| Formula | Space group | Case | Theory | Remark | Result |
|---|---|---|---|---|---|
| cubic InSb (111)A deposited on monoclinic Te2O5 (10-1) | - | - | ML-r2SCAN+rVV10 | this method failed a lab check | work of separation 1.61 J/m² |
| Na3SnTe3 | P1 | - | ML-r2SCAN+rVV10 | without LO-TO splitting | highest zone-center phonon 215 cm-1 |
| Ni (001)/NaTaO3 (120) stack | - | - | ML-r2SCAN+rVV10 with HSE06 band edges | - | electron barrier 0.36 eV |
| Mg2GeO4 | Imma | Li on Mg's site, in the growth that favours it most | ML-r2SCAN with HSE06 band edges | further charges may be stable | formation energy with Fermi level in mid gap 0.79 eV |
| LaIr2/ZnTe (001) Schottky contact | - | - | ML-r2SCAN with HSE06 band edges | this method failed a lab check | electron barrier 0.82 eV |
| VCr2CoP4O15 | P1 | - | ML-HSE06 | - | predicted band gap 2.46 eV |
| Ba2Sr2P2Te | I4/mmm | - | ML-r2SCAN and r2SCAN+rVV10 | - | electronic permittivity 7.25 |
| Ac5CuGa3 | P6_3/mcm | (11-22) face | ML-BEEF-vdW, on RPBE's structures | - | adsorption energy of H by BEEF-vdW -0.62 eV |
| amorphous Hf54Mg46 oxynitride with 43% N | - | - | ML-r2SCAN+rVV10 | a learned potential made the glass | density 7.35 g/cm³ |
| interface of InGaN (In fraction 0.25) with In0.0625Al0.1875Ga0.75N (substrate: In0.125Ga0.875N(0001)) | - | - | ML-HSE06 + SOC | this method failed a lab check | hole barrier from the first layer into the second 0.28 eV |
| Er4Ni3Ga | Pmm2 | (011) face | ML-r²SCAN | - | work function 3.17 eV |
| YPt3/InP (001) Schottky contact | - | - | ML-r2SCAN with HSE06 band edges | this method failed a lab check | electron barrier 0.30 eV |
| LiInSeP | Cc | Ge on P's site | ML-DD-RSH-CAM | further charges may be stable | transition level above valence band (0/-1) 1.00 eV |
| MoPt16Rh16W3 | C2/m | (100) surface | ML-r²SCAN | - | work function 5.12 eV |
| KZr3N4 | R-3m | - | ML-r2SCAN+rVV10 | - | formation energy -1.70 eV/atom |
| KNaBa2(BO3)2 | C2/m | - | ML-r²SCAN | - | shear modulus 29.7 GPa |
| BaBiO2F | Cmcm | point defect V_{F} | ML-HSE06 | further charges may be stable | transition level above valence band (0/-1) 3.96 eV |
| AgV2F11 | I4/mcm | - | ML-HSE06 | - | electronic permittivity 2.76 |
| cubic CuI (110) covered by cubic Laves phase HfMo2 (110) | - | - | ML-r2SCAN+rVV10 with HSE06 band edges | this method failed a lab check | electron barrier 1.33 eV |
| KLaGeS4 | P2_1 | - | ML-r2SCAN and r2SCAN+rVV10 | - | static dielectric constant 10.2 |
| Be₄Te₃S | I4̄2m | substitutional dysprosium on the tellurium site | an ML model of the study of a defect (r2SCAN, against HSE06's band edges, with one trapped carrier's self-interaction removed) | further charges may be stable | defect's formation energy in mid-gap, under the growth that favours it 4.11 eV |
| interface of AlGaAs (Al fraction 0.1875) with InGaP (In fraction 0.625) (substrate: GaAs0.6875P0.3125(001)) | - | - | ML-HSE06 + SOC | this method failed a lab check | electron barrier from the first layer into the second -0.14 eV |
| interface of β-(Al0.375Ga0.625)2O3 with β-Al0.75In0.5Ga0.75O3 (substrate: β-Al1.25In0.25Ga0.5O3(001)) | - | - | an ML model of a dielectric-dependent hybrid + SOC | this method failed a lab check | hole barrier from the first layer into the second -0.23 eV |
| monolayer GaS on TaC(100) | - | - | ML-r2SCAN+rVV10 | - | unrelaxed work of separation 0.70 J/m² |
| C7H3BaNO4 | C2/c | (110) face | ML-r2SCAN+rVV10 | - | ionization potential 5.73 eV |
| Pa3Sn6As6P2Rh | P-62m | - | ML-r²SCAN | - | formation energy -0.52 eV/atom |
| amorphous Zr44Te41La15 oxynitride with 49% N | - | - | ML-r2SCAN with HSE06's shift | a learned potential made the glass; this method failed a lab check | predicted Tauc gap 2.68 eV |
| SrGe2As2 | P42mc | - | ML-r2SCAN and r2SCAN+rVV10 | - | electronic permittivity 12.6 |
| amorphous Si53Al40Lu7 oxide | - | - | ML-r2SCAN+rVV10 | a learned potential made the glass | Young's modulus 87 GPa |
| amorphous silicon tantalum aluminum oxynitride (Ta/(Si+Ta+Al) = 0.25, Al/(Si+Ta+Al) = 0.09, N/(N+O) = 0.06) | - | - | an ML model of a learned potential | - | density 3.52 g/cm³ |
| tetragonal ZrO2 (100) on top of rock-salt MgO (100) | - | - | ML-r2SCAN+rVV10 with HSE06 band edges | - | valence offset (film less substrate) -0.21 eV |
| Zn3Nb | Pm-3m | interstitial Zn (Zn_{i}) diffusion, path: the easiest | ML-r2SCAN on a learned potential's paths | - | migration barrier 0.14 eV |